## junction between β-(AlxGa1−x)2O3 (x = 0.375) and β-Al0.5In0.25Ga1.25O3, strained to β-Ga2O3 (−201)
an ML model of a dielectric-dependent hybrid + spin-orbit coupling results
remark: this method failed a lab check
ΔE_v (β-Al0.75Ga1.25O3 relative to β-Al0.5In0.25Ga1.25O3): -0.26 eV

## Y0.5Bi0.5ScO3/YLuO3 on SrTiO3(001)
an ML model of a dielectric-dependent hybrid + spin-orbit coupling results
remark: this method failed a lab check
ΔE_v (Y0.5Bi0.5ScO3 relative to YLuO3): 0.56 eV